A fitted model's guesses for possibly hypothetical materials (not first-principles results)

ML-r²SCAN with HSE06 band edges run on VB2 on β-Ga2O3(001) (remark: this method failed a lab check) finished: n-type barrier height = 0.28 eV
ML-r2SCAN run on TaRuB2(150) (space group Cmcm) finished: WF = 4.57 eV
ML-r2SCAN run on glassy Hf0.39La0.22B0.2Mg0.19O1.286N0.209 (remark: a learned potential made the glass) finished: low-frequency dielectric constant = 17.5
ML-r²SCAN+rVV10 run on AcHfN2(0001) (space group R-3m) finished: specific surface energy = 1.33 J m⁻²
ML-r²SCAN+rVV10 run on Ti(0001) on Mo2C(110) (ζ-Fe2N structure) (remark: this method failed a lab check) finished: work of separation = 5.21 J m⁻²
ML-r²SCAN+rVV10 run on cubic YNiSb (110) grown on cubic NbN (100), coincidence cell 2 (remark: this method failed a lab check) finished: work of separation = 1.75 J m⁻²
ML-r2SCAN run on BiNbO4 (space group Cc), (111) surface finished: valence band maximum below the vacuum level = 6.82 eV
ML-r2SCAN run on IrZn2Ga (space group P4/mmm) finished: bare plasma frequency ωpl = 6.25 eV
ML-r2SCAN run on glassy 51.5Ta2O5–48.5ZrO2 (mol%) (remark: a learned potential made the glass) finished: low-frequency dielectric constant = 20.1
ML-r²SCAN with HSE06 band edges run on KAgY2F8 (space group P21/m), Y_Ag defect, in the growth that favours it most (remark: further charges may be stable) finished: defect formation energy E^f for a mid-gap Fermi level = 2.79 eV
ML-r2SCAN run on RbAg23S8F8 (space group P1) finished: predicted bandgap energy = 0.68 eV
ML-r²SCAN+rVV10 run on ReBr4 (space group P2/c), (001) surface, from the bulk band edges finished: valence band maximum below the vacuum level = 6.44 eV
ML-r2SCAN run on amorphous Fe76Si11P8Zr5 (remark: a learned potential made the glass) finished: ΔE_form = -0.11 eV per atom
ML-r²SCAN+U run on NiGa2VO6 (space group C2/c) finished: predicted bandgap energy = 1.40 eV
an ML model of a dielectric-dependent hybrid+SOC run on BaTiO3/Ba0.5Pb0.5SnO3 on Sr0.5Pb0.5Sn0.25Ti0.75O3(001) (remark: this method failed a lab check) finished: valence band lineup (BaTiO3 measured from Ba0.5Pb0.5SnO3) = 0.21 eV
ML-HSE06+SOC run on Ga0.25In0.75As–ZnS0.3125Se0.125Te0.5625 heterointerface on InP(001) (remark: this method failed a lab check) finished: conduction band lineup (ZnS0.3125Se0.125Te0.5625 measured from In0.75Ga0.25As) = 1.05 eV
ML-r²SCAN+rVV10 with HSE06 band edges run on cubic Ar (110)/cubic MgIn2S4 (100) finished: valence band lineup (Ar measured from MgIn2S4) = -3.78 eV
ML-HSE06+SOC run on AlP0.375As0.625–AlP0.8125As0.1875 heterointerface on GaAs0.6P0.4(110) (remark: this method failed a lab check) finished: valence band lineup (AlAs0.625P0.375 measured from AlAs0.1875P0.8125) = 0.23 eV
an ML model of the study of adsorption in HSE06 (starting from r²SCAN+rVV10's structures) run on Y8Co7Cu6Sb24Ru14Rh7 (space group P-6m2), (10-10) surface finished: adsorption energy E_ads of CO calculated with the HSE06 hybrid functional = -2.19 eV
ML-r²SCAN with hybrid band edges run on amorphous Zr2Nb2O9 on top of Si3Ge (remark: a learned potential made the glass; this method failed a lab check) finished: conduction band lineup (Zr2Nb2O9 measured from Si3Ge) = 0.63 eV
ML-r²SCAN+rVV10 run on melt-quenched amorphous Nb76La24 (density 3.457 g/cm³) (remark: a learned potential made the glass) finished: Young's modulus E = 155 GPa
ML-HSE06 run on Gd4Mg2WS3O8 (space group P21) finished: high-frequency dielectric constant = 4.84
ML-DD-RSH-CAM run on SnTiO4 (space group P-1), V_O defect (remark: further charges may be stable) finished: (0/+) charge transition level above the VBM = 3.96 eV
ML-r²SCAN+rVV10 run on K3Ga2TlSe6 (space group C2/m) finished: effective mass of electrons = 0.51 mₑ